Note: every value here is a machine-learned estimate of the named method's result; none was calculated or measured. Some random noise has been added.

When one P atom in place of a host Si atom and Re occupying one Si site on neighbouring sites in SiGe (F-43m) (remark: all defects neutral) is treated with ML-predicted HSE06, the binding energy is 1.58 eV.
Checked the ML-predicted HSE06 pair binding strength (energy by which the neutral pair lies below its separate neutral constituents) for one La atom in place of a host Si atom with Al on the Ge sublattice as its nearest neighbour in SiGe, ordered as zinc blende (the real alloy is random) and got about 1.0 eV.
Density functional theory with ML-predicted HSE06 puts the capture energy (drop in energy on adding one neutral interstitial to the neutral cluster) for one Pt atom in an interstitial position trapped by a vacancy decorated with one Mg on adjacent substitutional sites in Ge (Fd-3m) at 2.9 eV.
What does ML-predicted HSE06 give for the pair binding energy (neutral charge states, negative if unbound) of a complex of Li on the Ge sublattice and one F atom in an interstitial position at nearest-neighbour separation in SiGe, ordered as zinc blende (the real alloy is random)? 2.05 eV.
The ML-predicted HSE06 data give the neutral-pair binding energy for the first-neighbour pair formed by N at a site normally held by Si and an interstitial W atom in Si as about 2.03 eV.
In this work, the pairwise binding energy for W at an interstitial site adjacent to the P-on-Si substitution in Si (Fd-3m) (remark: all defects neutral) at the ML-predicted HSE06 level is about 0.6 eV.
With exchange and correlation described by ML-predicted HSE06, the pair dissociation energy (energy needed to split the neutral pair into isolated neutral defects) for Ni at an interstitial site with Pt occupying one Ge site as its nearest neighbour in SiGe is 1.7 eV.
